# Estimates from a network trained on simulations for materials that may not exist

With ML-r²SCAN+rVV10, we obtain for a dilute Mn solute in C in P63/mmc a heat of solution from its element of 5.04 eV.